Estimates, from a fitted model

# ML-estimated static relative permittivity; ML-estimated band gap [electronvolts]; ML-estimated volume per atom V₀ [Å³ per atom]
Nb₃Eu₄Rb₃O₁₅, 19, 3.8, 15.17
Ru₂ErO₅, 18, 0.04, 11.44
FeMgAs₂O₇, 8, 3.0, 11.91
HfSO₄, 10, 5.7, 13.66
MoCrNdO₆, 19, 1.8, 12.74
Pt₂MgEuO₆, 14, 1.2, 11.56
TeSi, 20, 1.0, 26.9
As₂BaO₈Sn, 9, 4.1, 15.05
AlTaCa₂S₆, 21, 2.0, 20.8
La4Si3O12, 14, 6.6, 13.38
Ga₆Tl₄O₁₅, 14, 2.7, 11.97
Ti₀.₂₅C₀.₀₀₅Zr₀.₂₄₅Hf₀.₂₅Sn₀.₂₅O₂, 27, 3.6, 11.44
Nb₃FeSr₃O₁₂, 29, 2.6, 13.16
Sr₂As₂Se₃O₂ (P2₁/c, no. 14), 20, 2.0, 23.2
Ti₂CuBa₂O₇, 20, 2.5, 14.38
DySClO₃, 7.5, 5.5, 18.03